A fitted model's guesses for known or invented materials (not simulated directly).

[ML-r2SCAN shifted to the HSE06 gap] Sc₂TeO₆ in No. 150: estimated absorption onset energy minus bandgap = 0.288 eV
[ML-r2SCAN+rVV10] Sr₃SnCl₈ in No. 139: E(VB) − E(VB−1) = 1.320 eV